Estimates for ideal, clean interfaces

LiBr(110)/rhombohedral Ga₂O₃(01-12) interface
functional: ML-r²SCAN+rVV10
work of separation W_sep: 0.58 J m⁻²

Zr(0001) on top of NbSi₂(0001)
functional: ML-r²SCAN+rVV10
remark: this method has passed no lab check, and failed one on pairs that react
work of separation W_sep: 4.2 J m⁻²

Cu(111)/LaTe(100) interface
functional: ML-r²SCAN+rVV10
work of separation W_sep: 1.62 J m⁻²

Pm-3m AuZn(110) on Fm-3m LaS(100)
functional: ML-r²SCAN+rVV10
work of separation W_sep: 1.59 J m⁻²